# Predictions of a model fitted to DFT for possibly hypothetical materials (not simulated directly)

SrAsS2Br (space group P2/m) was studied in ML-r2SCAN+SOC, where its conduction spin splitting equals 0.0 meV.
O3Ir4Al8 (space group #221) was studied in ML-r2SCAN meta-GGA, where its Debye temperature equals 459 K.